Surrogate-model predictions

film of I4/mmm TiAl3(001) on Pm-3m HoTl(111) by ML-predicted r2SCAN+rVV10 → separation work 2.3 J/m^2
film of P42/mnm SnO2(110) on R-3m MgCN2(01-12) by ML-predicted r2SCAN+rVV10 → separation work 0.7 J/m^2